Predictions of a model fitted to DFT for possibly hypothetical materials

ML-DFT-HSE06 run on scheelite LaNbO4, Nb-site W (WNb) (remark: further charges may be stable) finished: donor level (+/0) above Ev = 4.36 eV
ML-r2SCAN+rVV10 with HSE06 band edges run on orthorhombic Cd4TeSe3 [No. 25], Se-on-Te antisite defect (SeTe) (remark: further charges may be stable) finished: donor level (+/0) above Ev = 0.01 eV
ML-r2SCAN+rVV10 with HSE06 band edges run on monoclinic C9H7NO4Zn [No. 15], O-site Nb (NbO) (remark: further charges may be stable) finished: donor level (+/0) above Ev = 2.33 eV
ML-r2SCAN+rVV10 with HSE06 band edges run on orthorhombic potassium manganese selenide (KMnSe) [No. 62], Se vacancy defect (VSe) (remark: further charges may be stable) finished: donor level (+/0) above Ev = 0.95 eV
ML-DFT-HSE06 run on MgLu2O4 [P4122], Lu on Mg's site (remark: further charges may be stable) finished: donor level (+/0) above Ev = 5.40 eV
ML-r2SCAN+rVV10 with HSE06 band edges run on trigonal In2PTe [No. 164], In self-interstitial (In_i) (remark: further charges may be stable) finished: donor level (+/0) above Ev = 0.77 eV
ML-r2SCAN with HSE06 band edges run on beta-SrNH, Sr-site Tb (TbSr) (remark: further charges may be stable; 4f levels left out) finished: donor level (+/0) above Ev = 3.09 eV
ML-DFT-HSE06 run on CsKGeS3 [C2/m], K vacancy (remark: further charges may be stable) finished: donor level (+/0) above Ev = 0.57 eV
ML-DFT-HSE06 run on BaSnO3 [Pm-3m], Cl on O's site (remark: further charges may be stable) finished: donor level (+/0) above Ev = 2.54 eV
ML-r2SCAN with HSE06 band edges run on hexagonal YBO3 [No. 185], B-on-Y antisite defect (BY) (remark: further charges may be stable) finished: donor level (+/0) above Ev = 1.27 eV
ML-r2SCAN with HSE06 band edges run on tetragonal zirconium titanium chromium oxide (ZrTi3Cr2O14) [No. 128], Ti-site Ta (TaTi) (remark: further charges may be stable) finished: donor level (+/0) above Ev = 2.23 eV
ML-r2SCAN with HSE06 band edges run on MgGa2O4 [P-3m1], Si on Ga's site (remark: further charges may be stable) finished: donor level (+/0) above Ev = 3.96 eV
ML-DD-RSH-CAM run on Cu3PSe4 [I-42m], Mg on Cu's site (remark: further charges may be stable) finished: donor level (+/0) above Ev = 1.12 eV
ML-DFT-HSE06 run on ZnY2S4 [Fd-3m], Y on Zn's site (remark: further charges may be stable) finished: donor level (+/0) above Ev = 1.76 eV
ML-DFT-HSE06 run on rhombohedral rubidium potassium copper arsenide (Rb3K2CuAs2) [No. 166], Cu-on-K antisite defect (CuK) (remark: further charges may be stable) finished: donor level (+/0) above Ev = 0.14 eV
ML-r2SCAN with HSE06 band edges run on orthorhombic Zr2WO4(PO4)2, O-site N (NO) (remark: further charges may be stable) finished: donor level (+/0) above Ev = 1.16 eV
ML-r2SCAN with HSE06 band edges run on tetragonal calcium gallium aluminum selenide (CaGaAlSe4) [No. 82], Ca-site La (LaCa) (remark: further charges may be stable) finished: donor level (+/0) above Ev = 2.95 eV
ML-r2SCAN+rVV10 with HSE06 band edges run on tetragonal ThNBr [No. 129], N-site S (SN) (remark: further charges may be stable) finished: donor level (+/0) above Ev = 3.64 eV
ML-DFT-HSE06 run on tetragonal magnesium cadmium selenide (MgCd4Se5) [No. 119], Cd-on-Se antisite defect (CdSe) (remark: further charges may be stable) finished: donor level (+/0) above Ev = 1.56 eV
ML-DFT-HSE06 run on Sr2GaSbO6 [Fm-3m], Sn on Ga's site (remark: further charges may be stable) finished: donor level (+/0) above Ev = 3.11 eV
ML-DFT-HSE06 run on orthorhombic lanthanum iron oxide (La3FeO6) [No. 36], O self-interstitial (O_i) (remark: further charges may be stable) finished: donor level (+/0) above Ev = 0.78 eV
ML-DFT-HSE06 run on tetragonal magnesium beryllium tin phosphide (MgBeSn2P4) [No. 82], Be-site Al (AlBe) (remark: further charges may be stable) finished: donor level (+/0) above Ev = 1.88 eV
ML-r2SCAN with HSE06 band edges run on orthorhombic Ra3Al12Te14Se7 [No. 31], Te-on-Al antisite defect (TeAl) (remark: further charges may be stable) finished: donor level (+/0) above Ev = 0.78 eV
ML-DFT-HSE06 run on CdZnTe2 [P3m1], In on Cd's site (remark: further charges may be stable) finished: donor level (+/0) above Ev = 1.67 eV
ML-DFT-HSE06 run on tetragonal PZn2GaN4 [No. 121], Ga-site Au (AuGa) (remark: further charges may be stable) finished: donor level (+/0) above Ev = 0.48 eV
ML-DFT-HSE06 run on tetragonal CdGeN2 [No. 122], N-site O (ON) (remark: further charges may be stable) finished: donor level (+/0) above Ev = 2.03 eV
ML-DFT-HSE06 run on rhombohedral rubidium yttrium sulfide (RbYS2) [No. 166], S-site As (AsS) (remark: further charges may be stable) finished: donor level (+/0) above Ev = 0.93 eV
ML-DFT-HSE06 run on CdGeAs2 [I-42d], As on Ge's site (remark: further charges may be stable) finished: donor level (+/0) above Ev = 0.52 eV
ML-r2SCAN+rVV10 with HSE06 band edges run on hexagonal tungsten molybdenum sulfide (WMoS4) [No. 187], W vacancy defect (VW) (remark: further charges may be stable) finished: donor level (+/0) above Ev = 0.01 eV
ML-r2SCAN with HSE06 band edges run on Li7TaO6 [R3], N on O's site (remark: further charges may be stable) finished: donor level (+/0) above Ev = 1.48 eV
ML-DD-RSH-CAM run on Sc2Bi2Te3Se3 [P212121], Zr on Sc's site (remark: further charges may be stable) finished: donor level (+/0) above Ev = 1.08 eV
ML-DFT-HSE06 run on cubic rubidium titanium fluoride (Rb2TiF6) [No. 225], Rb self-interstitial (Rb_i) (remark: further charges may be stable) finished: donor level (+/0) above Ev = 6.28 eV